Predictions of a model fitted to DFT for real and hypothetical materials (not first-principles results).

formula & space group & case & method & remark & result \\
\hline
tetragonal Al3Cu3Ge6C8N4 & I-4, #82 & - & ML-r2SCAN+rVV10 & - & predicted band gap 0.43 eV \\
amorphous Mg45Zn39In16 oxide & - & - & ML-r2SCAN+rVV10 & a learned potential made the glass & E-modulus 108 GPa \\
RhAl2 & P4/mmm & neutral Rh vacancy, Rh-rich & ML-r²SCAN & - & defect formation energy 2.86 eV \\
Rb4GeS4 & Cc & neutral S vacancy, S-rich & ML-r²SCAN & - & defect formation energy 2.30 eV \\